ML estimates (not simulated directly)

CuTe/BeTe(001) by ML-r2SCAN with HSE06 band edges (remark: this method failed a lab check) => electron barrier 2.1 eV
Ag$_{3}$Sb/6H-SiC(0001) by ML-r2SCAN with HSE06 band edges (remark: this method failed a lab check) => electron barrier 1.1 eV
NbRh$_{3}$/SiGe(110) by ML-r2SCAN with HSE06 band edges (remark: this method failed a lab check) => electron barrier 0.8 eV
Ni5Ga3 on AlN(000-1) by ML-r2SCAN with HSE06 band edges (remark: this method failed a lab check) => electron barrier 3.0 eV
OsO2 on Ge(111) by ML-r2SCAN with HSE06 band edges (remark: this method failed a lab check) => electron barrier 0.4 eV
V2B3 on CdSe(000-1) by ML-r2SCAN with HSE06 band edges (remark: this method failed a lab check) => electron barrier 0.0 eV
Mo2B on diamond(110) by ML-r2SCAN with HSE06 band edges (remark: this method failed a lab check) => electron barrier 4.3 eV
CrB$_{2}$/InAlAs$_{2}$(001) by ML-r2SCAN with HSE06 band edges (remark: this method failed a lab check) => electron barrier 0.5 eV
Y5Sn3 on β-Ga2O3(001) by ML-r2SCAN with HSE06 band edges (remark: this method failed a lab check) => electron barrier -0.1 eV
AuCu/AlGaAs$_{2}$(001) by ML-r2SCAN with HSE06 band edges (remark: this method failed a lab check) => electron barrier 1.0 eV
TaNi3 on Si(001), with segregated S by ML-r2SCAN with HSE06 band edges (remark: this method failed a lab check) => electron barrier 0.4 eV
ZrGe2 on AlN(000-1) by ML-r2SCAN with HSE06 band edges (remark: this method failed a lab check) => electron barrier 2.7 eV
TiCo$_{3}$/InP(110) by ML-r2SCAN with HSE06 band edges (remark: this method failed a lab check) => electron barrier 0.3 eV
Pd$_{5}$B$_{2}$/O-terminated diamond(100) by ML-r2SCAN with HSE06 band edges (remark: this method failed a lab check) => electron barrier 2.8 eV
PdAs$_{2}$/ZnO(0001) by ML-r2SCAN with HSE06 band edges (remark: this method failed a lab check) => electron barrier -0.2 eV
Ga2AsSb(110) with an ErH2 overlayer by ML-r2SCAN with HSE06 band edges (remark: this method failed a lab check; 4f levels left out) => electron barrier 0.0 eV
Ta$_{2}$AlC/CdTe(110) by ML-r2SCAN with HSE06 band edges (remark: this method failed a lab check) => electron barrier -0.2 eV
Sc$_{3}$RuC$_{4}$/diamond(110) by ML-r2SCAN with HSE06 band edges (remark: this method failed a lab check) => electron barrier 4.3 eV
IrSi on AlGaN2(000-1) by ML-r2SCAN with HSE06 band edges (remark: this method failed a lab check) => electron barrier 1.6 eV
Ru$_{2}$P/ZnO(0001) by ML-r2SCAN with HSE06 band edges (remark: this method failed a lab check) => electron barrier -0.2 eV
PdSn/AlGaN$_{2}$(000$\bar{1}$) by ML-r2SCAN with HSE06 band edges (remark: this method failed a lab check) => electron barrier 2.6 eV
TiH2 on Si(111) by ML-r2SCAN with HSE06 band edges (remark: this method failed a lab check) => electron barrier 0.3 eV
Zr$_{3}$Ir/AlN(10$\bar{1}$0) by ML-r2SCAN with HSE06 band edges (remark: this method failed a lab check) => electron barrier 2.6 eV
Gd on AlN(000-1) by ML-r2SCAN with HSE06 band edges (remark: this method failed a lab check; 4f levels left out) => electron barrier 2.1 eV